These calculated values have been blurred a little, so none is exact

approximate HSE06 gives the Sc_Hf substitutional defect next to Sc on the Hf sublattice in baddeleyite-type HfO2 a binding energy of the -2 complex of -0.18 eV.
approximate HSE06 gives La at a Hf site next to a Ta_Hf substitution in HfZrO4 (Pc) (an ordered alloy) (remark: some electrons of La_Hf–Ta_Hf(-3) may be the host's own) a complex binding energy, La_Hf(-1) + Ta_Hf(-2) → La_Hf–Ta_Hf(-3) of 0.34 eV.
approximate HSE06 predicts that Sb on the Si sublattice with the C-on-Si substitution as its nearest neighbour in silicon has a binding energy (positive if they attract) (between neutral defects) of 0.48 eV.
approximate HSE06 predicts that Al on Si's site next to B on Si's site in 3C-SiC (F-43m) has a binding energy of the pair in charge state -2 of -0.68 eV.